Approximate values from a learned model for materials that may not exist

When a neutral indium vacancy defect (VIn) in cubic CdIn4Te3 in P-43m (In-rich growth conditions) is calculated with ML-r2SCAN+rVV10, the defect formation enthalpy ΔHf is 0.17 eV.
We ran ML-DFT-r2SCAN on a neutral Ti vacancy in TiAg4 in I4/m (Ti-rich) and found that its defect formation enthalpy ΔHf is 1.54 eV.